Values estimated by a neural network for known or invented materials (not simulated directly).

With ML-r2SCAN+rVV10 with HSE06 band edges, we obtain for a film of orthorhombic Al₂TiO₅(010) on rhombohedral Ge₄As₂Te₇(0001) a valence offset (film less substrate) of -4.24 eV.
With ML-r2SCAN+rVV10 with HSE06 band edges, we obtain for a film of orthorhombic Cs₂Se₃(010) on rhombohedral RbNdS₂(101̄4) (remark: 4f levels left out) a valence offset (film less substrate) of 0.44 eV.
With ML-r2SCAN+rVV10 with HSE06 band edges, we obtain for a film of rhombohedral RbLaO₂(101̄4) on rhombohedral B₆As(101̄1) a valence offset (film less substrate) of 0.70 eV.
Calculations on a film of monoclinic ZnWO₄(110) on cubic CsPbF₃(110), fit 3 with ML-r2SCAN+rVV10 with HSE06 band edges yield a valence offset (film less substrate) of -2.69 eV.
Calculations on a film of tetragonal CuAlTe₂(110) on cubic BAs(110) with ML-r2SCAN+rVV10 with HSE06 band edges yield a valence offset (film less substrate) of -0.42 eV.
With ML-r2SCAN+rVV10 with HSE06 band edges, we obtain for a film of rhombohedral GaBO₃(101̄4) on cubic InP(110) a valence offset (film less substrate) of -3.35 eV.
With ML-r2SCAN+rVV10 with HSE06 band edges, we obtain for a film of cubic RbF(100) on cubic YNiBi(110) a valence offset (film less substrate) of -6.69 eV.
With ML-r2SCAN+rVV10 with HSE06 band edges, we obtain for I4/mmm Sr4P2O(001) on Fm-3m LiCl(100) a valence offset (film less substrate) of 3.63 eV.